ML estimates for real and hypothetical materials.

crystal	symmetry	system	method	result
Sr$_{2}$Zn$_{2}$Sb$_{2}$O	P6$_{3}$/mmc	for T = 300 K	ML-r²SCAN	lattice thermal conductivity κ$_{l}$ in the absence of isotopic disorder 3 W m⁻¹ K⁻¹
La2Cr2Al	Cmce	(010) surface	an ML model of the study of adsorption in HSE06 (starting from r2SCAN's structures)	HSE06 ΔE$_{ads}$(H) -0.7 eV
HfC on AlAs(001)	-	-	ML-r²SCAN	areal energy density of the interface 1.1 J m⁻²
Na$_{2}$Sn$_{3}$O$_{7}$	P2$_{1}$/m	-	ML-r2SCAN+rVV10	modulus of rigidity (G) 44 GPa